Machine-learning estimates, not calculations

The Mg-on-In substitution with an extra Cu atom between lattice sites as its nearest neighbour in bixbyite In2O3 was studied in surrogate HSE06 (remark: shallow levels aren't counted), where its transition level above valence band (+1/0) equals 2.01 eV.
Within ML-estimated HSE06, interstitial Na next to one N atom in place of a host O atom in polar orthorhombic HfO2 (remark: shallow levels aren't counted) is found to have a 0/-2 ionization level above the VBM of 5.77 eV.
A complex of the Se_S substitutional defect and the N_S substitutional defect at nearest-neighbour separation in bulk 2H-WS2 was studied in ML-predicted HSE06, where its pair binding energy for a Fermi level at mid-gap equals 0.04 eV.
Within surrogate HSE06, interstitial Na directly beside B at a site normally held by La in rhombohedral LaAlO3 (remark: shallow levels aren't counted) is found to have a thermodynamic +3/+2 level above the valence band of 0.15 eV.
Interstitial Pd in charge state +1 in zinc-blende GaP was studied in ML-predicted r2SCAN, where its migration barrier equals 0.38 eV.
The nearest-neighbour configuration of Mg on the B sublattice and substitutional Zn on the B site in bulk hexagonal BN was studied in ML-predicted HSE06, where its neutral-state association energy equals 1.33 eV.
The nearest-neighbour configuration of the N monovacancy and the In-on-Ga substitution in wurtzite GaN was studied in ML-estimated HSE06, where its binding energy (Fermi level at the conduction band's bottom) equals 0.75 eV.
The Zr-on-Zn substitution in the first coordination shell of one H atom in an interstitial position in zinc-blende ZnSe (space group F-43m) was studied in ML-HSE06, where its fixed-charge binding energy (q = +3) equals -0.63 eV.
Within ML-estimated HSE06, interstitial H next to interstitial Mg in rock-salt MgO is found to have a binding energy associated with H_i(-1) + Mg_i(+2) → H_i–Mg_i(+1) of 2.27 eV.
Within ML-estimated HSE06, a germanium atom occupying an aluminum site next to a Mn_Al substitution in wurtzite AlN is found to have a E_B (neutral) of 3.54 eV.
Within ML-HSE06, a nearest-neighbor pair of Te substituting for N and Ta on the Si site in β-Si3N4 is found to have a binding energy (Fermi level at the conduction band's bottom) of 1.29 eV.
The N_O-Ni_Si complex in orthorhombic Si2N2O was studied in ML-estimated HSE06 (remark: shallow levels aren't counted), where its E(0/-1) − E_VBM equals 1.61 eV.
A complex of Fe in place of one Zr atom and Mg substituting for Zr in HfZrO4 (space group Pc) (an ordered alloy) was studied in surrogate HSE06 (remark: shallow levels aren't counted), where its -4/-5 thermodynamic level (from VBM) equals 5.52 eV.
Within ML-HSE06, a single Sr atom replacing Ga and one Li atom in place of a host Ga atom on neighbouring sites in β-Ga2O3 is found to have a neutral-state association energy of 2.02 eV.
Within ML-predicted HSE06, a Li_i interstitial beside zirconium on the gallium site in zinc-blende GaAs (space group F-43m) is found to have a binding energy at E_F = the valence band's top of -0.26 eV.
The first-neighbour pair formed by an interstitial Co atom and an interstitial Li atom in InGaZnO4 (space group P2/m) (an ordered alloy) was studied in ML-HSE06 (remark: shallow levels aren't counted), where its transition level below conduction band (+3/+2) equals 1.43 eV.
Within estimated HSE06, a complex of Ba at a Zr site and Cd at a Zr site in monoclinic ZrO2 is found to have a fixed-charge binding energy (q = 0) of 1.24 eV.
The Ca_Zr-Sb_Si complex in zircon, ZrSiO4 was studied in surrogate HSE06, where its neutral binding energy equals 4.55 eV.
A Ti_Sn substitution next to zinc at a tin site in litharge-type SnO was studied in ML-HSE06, where its binding energy, neutral complex from neutral partners equals 0.07 eV.
The Zn_Ti–V_Ti complex, q = -6 in TiO2 (space group P42/mnm) (rutile) was studied in ML-estimated HSE06, where its migration enthalpy equals 1.55 eV.
Within ML-predicted HSE06, substitutional Ge on the La sublattice paired with interstitial Li in hexagonal La2O3 (space group P-3m1) (remark: shallow levels aren't counted) is found to have a 0/-2 ionization level above the VBM of 4.24 eV.
Within ML-predicted HSE06, Te on Ge's site next to W on Ge's site in germanium is found to have a binding energy (attraction positive) for Te_Ge(+2) + W_Ge(0) + e⁻ → Te_Ge–W_Ge(+1) of 0.87 eV.
Within ML-estimated HSE06, sodium substituting for copper next to interstitial hydrogen in Cu2O (space group Pn-3m) is found to have a binding energy at E_F = the conduction band's bottom of 0.24 eV.
Within ML-predicted r2SCAN, vacancy-mediated Ni_Al (V_Al partner) in charge state -2 in zinc-blende AlAs is found to have a migration energy of 2.03 eV.